Surrogate-model predictions

ML-predicted HSE gives a complex of Hf-site Zr and O-site Si in monoclinic HfO2 (P2_1/c) an Eb (Fermi level at the host's own trapped hole's level, energy released on pairing) of 0.1 eV.